Surrogate-model predictions

Crystal  Symmetry  System  Method  Remark  Result
quartz (SiO$_{2}$)  P3$_{2}$21, trigonal  $\mathrm{Mg_{Si}}$-$\mathrm{Re_{Si}}$  ML-DFT-HSE06  shallow levels aren't counted  trap level E$_{t}$ − E$_{v}$ (-/2-) 6.28 eV
zincblende GaP  -  $\mathrm{Ta_{Ga}}$-$\mathrm{Ta_{Ga}}$  ML-predicted DFT-HSE06  -  E$_{b}$ for $\mathrm{Ta_{Ga}}$[0] + $\mathrm{Ta_{Ga}}$[0] -> ($\mathrm{Ta_{Ga}}$-$\mathrm{Ta_{Ga}}$)[0] (isolated defects minus complex) 0.52 eV
ordered Hf$_{0.5}$Zr$_{0.5}$O$_{2}$  Pc, monoclinic  $\mathrm{In_{Zr}}$-$\mathrm{Y_{Zr}}$, an ordered alloy  ML-estimated DFT-HSE06  -  E$_{b}$ for neutral defects (isolated defects minus complex) 0.79 eV
monoclinic HfO$_{2}$  P2$_{1}$/c, monoclinic  $\mathrm{Mo_{Hf}}$-$\mathrm{Co_{i}}$  ML-DFT-HSE06  -  E$_{b}$ for $\mathrm{Mo_{Hf}}$[3-] + $\mathrm{Co_{i}}$[-] -> ($\mathrm{Mo_{Hf}}$-$\mathrm{Co_{i}}$)[4-] (isolated defects minus complex) 0.66 eV
4H-SiC  -  $\mathrm{Au_{Si}}$-$\mathrm{N_{i}}$  ML-estimated DFT-HSE06  -  E$_{b}$ for $\mathrm{Au_{Si}}$[2-] + $\mathrm{N_{i}}$[0] -> ($\mathrm{Au_{Si}}$-$\mathrm{N_{i}}$)[2-] (isolated defects minus complex) 1.23 eV
zincblende GaAs  F$\bar{4}$3m, cubic  $\mathrm{In_{Ga}}$-$\mathrm{Mn_{i}}$  estimated DFT-HSE06  -  E$_{b}$ for $\mathrm{In_{Ga}}$[0] + $\mathrm{Mn_{i}}$[0] -> ($\mathrm{In_{Ga}}$-$\mathrm{Mn_{i}}$)[0] (isolated defects minus complex) 0.07 eV
ordered zincblende In$_{0.5}$Ga$_{0.5}$As  -  migration of the Hf interstitial, +2 charge state  surrogate DFT-HSE06  -  migration barrier 1.24 eV
β-Ga$_{2}$O$_{3}$  C2/m, monoclinic  $\mathrm{Y_{Ga}}$-$\mathrm{Zn_{Ga}}$  surrogate DFT-HSE06  -  E$_{b}$ for $\mathrm{Y_{Ga}}$[0] + $\mathrm{Zn_{Ga}}$[-] -> ($\mathrm{Y_{Ga}}$-$\mathrm{Zn_{Ga}}$)[-] (isolated defects minus complex) 0.07 eV
cubic Sc$_{2}$O$_{3}$  Ia$\bar{3}$, cubic  $\mathrm{S_{O}}$-$\mathrm{Mn_{i}}$  ML-predicted DFT-HSE06  -  E$_{b}$ for $\mathrm{S_{O}}$[0] + $\mathrm{Mn_{i}}$[0] -> ($\mathrm{S_{O}}$-$\mathrm{Mn_{i}}$)[0] (isolated defects minus complex) 0.32 eV
beta-Si$_{3}$N$_{4}$  -  $\mathrm{B_{Si}}$-$\mathrm{Sn_{Si}}$  estimated DFT-HSE06  -  E$_{b}$ for E$_{F}$ at the VBM (isolated defects minus complex) 0.32 eV
wurtzite ZnO  P6$_{3}$mc, hexagonal  $\mathrm{Ca_{Zn}}$-$\mathrm{Ge_{Zn}}$  ML-estimated DFT-HSE06  -  E$_{b}$ for $\mathrm{Ca_{Zn}}$[0] + $\mathrm{Ge_{Zn}}$[2+] -> ($\mathrm{Ca_{Zn}}$-$\mathrm{Ge_{Zn}}$)[2+] (isolated defects minus complex) 0.14 eV
Ge-I  -  $\mathrm{Ga_{Ge}}$-$\mathrm{K_{i}}$  ML-predicted DFT-HSE06  -  E$_{b}$ for $\mathrm{Ga_{Ge}}$[-] + $\mathrm{K_{i}}$[+] -> ($\mathrm{Ga_{Ge}}$-$\mathrm{K_{i}}$)[0] (isolated defects minus complex) 0.42 eV
diamond cubic Si  -  $\mathrm{Ag_{Si}}$-$\mathrm{Li_{i}}$  surrogate DFT-HSE06  shallow levels aren't counted  trap level E$_{t}$ − E$_{v}$ (0/-) 0.77 eV
orthorhombic YF$_{3}$  -  migration of the W interstitial, +1 charge state  ML-DFT-r2SCAN  -  migration barrier 1.58 eV
m-ZrO$_{2}$  -  $\mathrm{Ga_{Zr}}$-$\mathrm{N_{i}}$  ML-predicted DFT-HSE06  shallow levels aren't counted  trap level E$_{t}$ − E$_{v}$ (4+/2+) 0.45 eV
alpha-SnO  P4/nmm  N on O's site next to N on O's site  ML-predicted DFT-HSE06  -  E$_{b}$ for $\mathrm{N_{O}}$[-] + $\mathrm{N_{O}}$[-] + h⁺ -> ($\mathrm{N_{O}}$-$\mathrm{N_{O}}$)[-] (isolated defects minus complex) 0.22 eV
wurtzite GaN  P6$_{3}$mc, hexagonal  $\mathrm{Ca_{Ga}}$-$\mathrm{Ti_{Ga}}$  ML-predicted DFT-HSE06  -  E$_{b}$ for E$_{F}$ at the VBM (isolated defects minus complex) 0.34 eV
rutile GeO$_{2}$  -  $\mathrm{Al_{Ge}}$-$\mathrm{Cl_{O}}$  estimated DFT-HSE06  -  E$_{b}$ for E$_{F}$ at the VBM (isolated defects minus complex) 0.42 eV
α-Al$_{2}$O$_{3}$  -  $\mathrm{C_{O}}$-$\mathrm{Na_{Al}}$  ML-DFT-HSE06  -  E$_{b}$ for $\mathrm{C_{O}}$[-] + $\mathrm{Na_{Al}}$[2-] -> ($\mathrm{C_{O}}$-$\mathrm{Na_{Al}}$)[3-] (isolated defects minus complex) -1.23 eV
zincblende ZnTe  -  migration of the S interstitial, -2 charge state  ML-predicted DFT-HSE06  -  migration barrier 1.24 eV
tungstenite (WS$_{2}$)  P6$_{3}$/mmc, hexagonal  $\mathrm{As_{S}}$-$\mathrm{C_{S}}$  ML-predicted DFT-HSE06  -  E$_{b}$ for $\mathrm{As_{S}}$[0] + $\mathrm{C_{S}}$[0] -> ($\mathrm{As_{S}}$-$\mathrm{C_{S}}$)[0] (isolated defects minus complex) 0.8 eV
AlN  P63mc  Cr migration by the interstitial mechanism, wurtzite, charge +1  ML-estimated DFT-HSE06  -  migration barrier 2.14 eV
bixbyite In$_{2}$O$_{3}$  -  migration of the As interstitial, +1 charge state  ML-DFT-r2SCAN  -  migration barrier 1.44 eV
periclase (MgO)  -  $\mathrm{Br_{O}}$-$\mathrm{Li_{i}}$  ML-DFT-HSE06  shallow levels aren't counted  trap level E$_{t}$ − E$_{v}$ (2+/0) 5.82 eV